Estimates from a network trained on simulations for possibly hypothetical materials.

With ML-DFT (r2SCAN), we obtain for a-Al2O3 covered by Ga3Al (remark: a learned potential made the glass; this method failed a lab check) an effective work function of 3.8 eV.

Calculations on a-Al2O3 covered by Zr3Hf, with 7 O/nm² at the interface with ML-DFT (r2SCAN) (remark: a learned potential made the glass; this method failed a lab check) yield an effective work function of 3.5 eV.

With ML-DFT (r2SCAN), we obtain for a-Al2O3 covered by largely disordered IrMg (remark: a learned potential made the glass; this method failed a lab check) an effective work function of 3.9 eV.

Calculations on a-HfO2 covered by largely disordered Hf3La, with 7 O/nm² at the interface with ML-DFT (r2SCAN) (remark: a learned potential made the glass; this method failed a lab check) yield an effective work function of 3.3 eV.

With ML-DFT (r2SCAN), we obtain for a-HfSiO4 covered by largely disordered AlY, with 7 O/nm² at the interface (remark: a learned potential made the glass; this method failed a lab check) an effective work function of 3.6 eV.

Calculations on a-SiO2 covered by Ba3Lu with ML-DFT (r2SCAN) (remark: a learned potential made the glass; this method failed a lab check) yield an effective work function of 2.8 eV.

Calculations on a-Al2O3 covered by BeZr with ML-DFT (r2SCAN) (remark: a learned potential made the glass; this method failed a lab check) yield an effective work function of 3.6 eV.

With ML-DFT (r2SCAN), we obtain for a-Al2O3 covered by Sb3Ir (remark: a learned potential made the glass; this method failed a lab check) an effective work function of 4.7 eV.

With ML-DFT (r2SCAN), we obtain for crystalline Hf3AlC4 on amorphous Al2O3 (remark: a learned potential made the glass; this method failed a lab check) an effective work function of 3.7 eV.

Calculations on FeGa on amorphous ZrO2 with ML-DFT (r2SCAN) (remark: a learned potential made the glass; this method failed a lab check) yield an effective work function of 4.0 eV.

Calculations on a-Al2O3 covered by crystalline Nb3TiN4 with ML-DFT (r2SCAN) (remark: a learned potential made the glass; this method failed a lab check) yield an effective work function of 3.8 eV.

With ML-DFT (r2SCAN), we obtain for a-ZrO2 covered by Zr3Pb (remark: a learned potential made the glass; this method failed a lab check) an effective work function of 3.7 eV.

With ML-DFT (r2SCAN), we obtain for a-Al2O3 covered by crystalline ZrY (remark: a learned potential made the glass; this method failed a lab check) an effective work function of 3.4 eV.

Calculations on crystalline HfTcN2 on amorphous Al2O3 with 4.5 O/nm² between them with ML-DFT (r2SCAN) (remark: a learned potential made the glass; this method failed a lab check) yield an effective work function of 5.0 eV.

Calculations on Zr3Zn on amorphous HfO2 with ML-DFT (r2SCAN) (remark: a learned potential made the glass; this method failed a lab check) yield an effective work function of 3.5 eV.

Calculations on a-HfO2 covered by Ni3Nb with ML-DFT (r2SCAN) (remark: a learned potential made the glass; this method failed a lab check) yield an effective work function of 4.1 eV.

Calculations on a-HfSiO4 covered by crystalline Ti3Ag, with 4.5 O/nm² at the interface with ML-DFT (r2SCAN) (remark: a learned potential made the glass; this method failed a lab check) yield an effective work function of 4.0 eV.

Calculations on a-HfO2 covered by crystalline Mo3ZrN4, with 4.5 O/nm² at the interface with ML-DFT (r2SCAN) (remark: a learned potential made the glass; this method failed a lab check) yield an effective work function of 4.9 eV.

Calculations on a-Al2O3 covered by Pt3Sr with ML-DFT (r2SCAN) (remark: a learned potential made the glass; this method failed a lab check) yield an effective work function of 3.8 eV.

Calculations on Cd3Ru on amorphous HfO2 with 7 O/nm² between them with ML-DFT (r2SCAN) (remark: a learned potential made the glass; this method failed a lab check) yield an effective work function of 4.9 eV.

Calculations on a-Al2O3 covered by crystalline Hf3Nb with ML-DFT (r2SCAN) (remark: a learned potential made the glass; this method failed a lab check) yield an effective work function of 3.7 eV.

With ML-DFT (r2SCAN), we obtain for Hf3V on amorphous HfSiO4 with 7 O/nm² between them (remark: a learned potential made the glass; this method failed a lab check) an effective work function of 3.9 eV.

With ML-DFT (r2SCAN), we obtain for a-Al2O3 covered by AlSi (remark: a learned potential made the glass; this method failed a lab check) an effective work function of 3.7 eV.

With ML-DFT (r2SCAN), we obtain for a-ZrO2 covered by largely disordered SnZr (remark: a learned potential made the glass; this method failed a lab check) an effective work function of 3.7 eV.

Calculations on Pd3Mg on amorphous HfO2 with ML-DFT (r2SCAN) (remark: a learned potential made the glass; this method failed a lab check) yield an effective work function of 4.4 eV.

With ML-DFT (r2SCAN), we obtain for Cr3Mn on amorphous Al2O3 with 7 O/nm² between them (remark: a learned potential made the glass; this method failed a lab check) an effective work function of 5.1 eV.

Calculations on a-Al2O3 covered by Ru3La with ML-DFT (r2SCAN) (remark: a learned potential made the glass; this method failed a lab check) yield an effective work function of 3.5 eV.

Calculations on a-SiO2 covered by Pd3Y with ML-DFT (r2SCAN) (remark: a learned potential made the glass; this method failed a lab check) yield an effective work function of 4.1 eV.

Calculations on PtW on amorphous HfSiO4 with ML-DFT (r2SCAN) (remark: a learned potential made the glass; this method failed a lab check) yield an effective work function of 4.8 eV.

With ML-DFT (r2SCAN), we obtain for Sc3In on amorphous HfO2 with 7 O/nm² between them (remark: a learned potential made the glass; this method failed a lab check) an effective work function of 3.4 eV.

Calculations on a-HfO2 covered by largely disordered TiRe with ML-DFT (r2SCAN) (remark: a learned potential made the glass; this method failed a lab check) yield an effective work function of 3.9 eV.

Calculations on crystalline Mo3CrN4 on amorphous Al2O3 with 2 O/nm² between them with ML-DFT (r2SCAN) (remark: a learned potential made the glass; this method failed a lab check) yield an effective work function of 4.5 eV.